In place of calculations or measurements, all entries below give a machine-learned model's estimate of what the named method would yield. Some random noise has been added.

When Mo(110) bonded to rock salt-type ZrN(110) with 9.0e14 atoms/cm² of H in between (remark: not checked against measurements) is treated with estimated r2SCAN, the work of adhesion (energy per area to part the interface into relaxed surfaces, leaving the impurity where the energy is lower) is 2.6 J/m2.
The estimated HSE06 value of the neutral-pair binding energy (positive when the pair is more stable than its separate neutral parts) for a single Nb atom replacing Y adjacent to one Bi atom in place of a host O atom in bixbyite Y2O3 is about 3.8 eV.
Turning to substitutional Y on the Si site and substitutional W on the Si site on neighbouring sites in SiC (F-43m), the estimated HSE06 neutral binding energy (referenced to the two isolated neutral defects, positive if pairing is favoured) amounts to about 1.3 eV.
The predicted binding energy (cost of moving the two defects far apart, all species neutral) for N on the C sublattice and the Co_Si substitutional defect on neighbouring sites in SiC (P63mc), using estimated HSE06, is 3.4 eV.
Our estimated r2SCAN estimate of the dopant segregation energy (best interface site relative to the semiconductor interior, negative if the interface is preferred) for substitutional N at the buried interface of Sc5Sn3-covered Si(001) (remark: an idealized interface) is -3.0 eV.
The estimated HSE06 number for the vacancy-dopant cluster binding energy (amount by which the neutral cluster lies below all its isolated neutral parts) of a vacancy whose nearest neighbours include three Bi in Si is about 5.42 eV.
Note that the estimated r2SCAN segregation energy per atom (most stable interface position minus a position inside the semiconductor) for an extra Na atom between lattice sites at the interface between amorphous Hf0.6Mg0.4O1.6 and Si(001) (remark: an idealized interface; a learned potential made the glass) is -3.1 eV.
